Machine-learning estimates, not calculations

3C-SiC, complex of substitutional Br on the Si sublattice and substitutional O on the Si sublattice / ML-HSE06 / stabilization energy of the pair in Br_Si(+2) + O_Si(+1) → Br_Si–O_Si(+3) 0.97 eV